These calculated values have been blurred a little, so none is exact

Within approximate HSE, N on O's site next to a vacancy of O in HfO2 (Pca21) (remark: N_O–v_O(+6) may not be converged; a level of N_O–v_O may be missing) is found to have an Eb for N_O^{••••} + V_O^{••} -> (N_O–V_O)^{••••••} (energy released on pairing) of -0.76 eV.